Estimated by a model fitted to DFT

P63/mmc Ti2AlN(0001)/Fm-3m Yb(111) interface
functional: estimated r2SCAN+rVV10
separation work: 2.65 J/m^2

Fm-3m Ni(100) on I4/mcm Co2B(110)
functional: estimated r2SCAN+rVV10
separation work: 4.04 J/m^2

Fm-3m Al(100)/Pm-3m FeNi3(100) interface
functional: estimated r2SCAN+rVV10
separation work: 4.63 J/m^2

P6/mmm NbB2(10-11)/Fm-3m InTe(111) interface
functional: estimated r2SCAN+rVV10
separation work: 1.25 J/m^2

Pm-3m TmTl(111) on Pm-3m LuMg(110)
functional: estimated r2SCAN+rVV10
separation work: 2 J/m^2

Pm-3m ScPt3(100)/Fm-3m Al(110) interface
functional: estimated r2SCAN+rVV10
separation work: 4.34 J/m^2

P21/c Ca3WO6(10-1)/Pnma LaScO3(001) interface
functional: estimated r2SCAN+rVV10
separation work: 2.78 J/m^2

Pm-3n Nb3Te(111)/P63/mmc Sr(0001) interface
functional: estimated r2SCAN+rVV10
separation work: 1.71 J/m^2

Pm-3m NdHg(110) on Pnnm InS(010)
functional: estimated r2SCAN+rVV10
remark: this method failed a lab check: work of separation
separation work: 1.83 J/m^2

I4/mcm CoSn2(100) on Fm-3m Au(111)
functional: estimated r2SCAN+rVV10
separation work: 1.79 J/m^2

Pmmn Cu3Al(021)/Fm-3m Ag(111) interface
functional: estimated r2SCAN+rVV10
separation work: 2.45 J/m^2

R-3c NdAlO3(10-14)/Pca21 ZrO2(100) interface
functional: estimated r2SCAN+rVV10
separation work: 2.45 J/m^2